Task: estimate the ML-r²SCAN result for Zn₂Zr₃Si₄ (No. 12).
Answer: ω_p 3.1 eV

Task: estimate the ML-r²SCAN result for the Ac₂Ca₂O₅(0 0 1) surface (No. 62).
Answer: ionization energy 4.3 eV

Task: estimate the ML-r²SCAN+U result for the (001) surface of Li2Fe3F8 (P-1) (from the bulk band edges).
Answer: ionization energy 5.0 eV

Q: What does ML-r²SCAN+rVV10 give for the delafossite PtCoO₂ (0001)/chalcopyrite silver indium telluride (110) interface, fit 3 (remark: this method failed a lab check)?
A: The W_sep is 2.9 J m-2.

Q: What does ML-r²SCAN+rVV10 give for non-crystalline ZrO₂-BaO (molar ratio 91:9) (remark: a learned potential made the glass)?
A: The E is 123 GPa.

Task: estimate the ML-r²SCAN with hybrid band edges result for amorphous Nb₀.₇Al₀.₃O₂.₂ on InGaAs₂ (remark: a learned potential made the glass; this method failed a lab check).
Answer: electron injection barrier 1.7 eV

Q: What does an ML model of a dielectric-dependent hybrid + SOC give for the β-AlInO₃–β-Al₁.₂₅In₀.₂₅Ga₀.₅O₃ heterointerface on a (−201) β-AlIn₀.₅Ga₀.₅O₃ substrate (remark: this method failed a lab check)?
A: The hole barrier from β-AlInO₃ into β-Al₁.₂₅In₀.₂₅Ga₀.₅O₃ is 0.4 eV.

Q: What does ML-r²SCAN give for Al₂CdO₄ (No. 227) (at T = 300 K)?
A: The lattice thermal conductivity without isotope scattering is 13 W/m·K.

Q: What does ML-r²SCAN+rVV10 give for the RaKP(0 0 1) surface (No. 62)?
A: The ionization energy is 2.0 eV.

Task: estimate the ML-r²SCAN+rVV10 result for the B-ended aluminium diboride-type titanium diboride (0001)/gallium (010) interface (remark: this method failed a lab check).
Answer: W_sep 3.0 J m-2

Q: What does ML-HSE06 + SOC give for AlAs0.9375P0.0625/AlAs on InAs(001) (remark: this method failed a lab check)?
A: The hole barrier from AlAs₀.₉₃₇₅P₀.₀₆₂₅ into AlAs is 0.0 eV.

Task: estimate the ML-r²SCAN result for the Nb₃Ga–amorphous hafnium oxide interface (remark: a learned potential made the glass; this method failed a lab check).
Answer: effective work function of the metal on the dielectric 3.8 eV